Properties predicted by machine learning for known or invented materials

With ML-r2SCAN+rVV10, we obtain for LaRh4Bi12 (space group Im-3) a predicted band gap of 0.0 eV.
With ML-r²SCAN, we obtain for Sc3Al11Co4Si6Pt12 (space group P-6m2) a predicted band gap of 0.0 eV.
Calculations on WMoB4 (space group P-6m2) with ML-r²SCAN yield a predicted band gap of 0.0 eV.
With ML-r²SCAN, we obtain for Sc6InSi2 (space group Immm) a predicted band gap of 0.0 eV.
With ML-r²SCAN, we obtain for NdLu2Zr4MoN9 (space group I222) (remark: 4f levels left out) a predicted band gap of 0.0 eV.
With ML-r²SCAN, we obtain for CaLa4O8 (space group R-3m) a predicted band gap of 0.2 eV.
With ML-r²SCAN, we obtain for Ca2ZnGe7 (space group P4mm) a predicted band gap of 0.0 eV.
Calculations on Al24PaV7O56 (space group Fmm2) with ML-r²SCAN yield a predicted band gap of 2.0 eV.